Machine-learning estimates for real and hypothetical materials (not first-principles results):

Task: estimate the ML-r2SCAN result for NbLaNi₂O₆ (P2₁/c, monoclinic).
Answer: distance to the next conduction band 0.03 eV

Task: estimate the ML-r²SCAN+U result for SnTi₂Y₆O₁₅ (Pnma, orthorhombic).
Answer: highest phonon frequency 818 cm-1